Learned estimates of DFT results for materials that may not exist (not first-principles results):

## Hf6Fe5Rh (Immm)
ML-DFT (r2SCAN) results
plasma frequency: 3.61 eV

## Al–Si–K–O glass (17.9 at.% Al, 15.1 at.% Si, 6.7 at.% K and 60.3 at.% O)
ML-r2SCAN+rVV10 results
remark: a learned potential made the glass
E-modulus: 66 GPa

## strontium gadolinium manganese oxide SrGdMn2O5 (#123), neutral Sr monovacancy, strontium-rich environment
ML-r2SCAN+U results
formation energy E_f: 5.48 eV

## SnOF (11-1) surface (#2), from the bulk band edges
ML-hybrid DFT (HSE06) results
valence band maximum below the vacuum level: 6.53 eV